Estimates, from a fitted model

# ML-estimated atomic volume [Å³]; ML-estimated thermal conductivity λ [W/(m K)]
CuGa3Tm, 17.3 31.1
Mo3Pt2O, 13.9 12.2
Eu2TiTeH7NO5, 11.8 1.33
CuVLiS4, 19.2 2.16
Re0.4Fe0.6Si, 12.1 6.0
TaMnF6, 15.8 1.94
ZrAgCsS3, 25 0.63
Al4Ba2O7, 15.1 2.99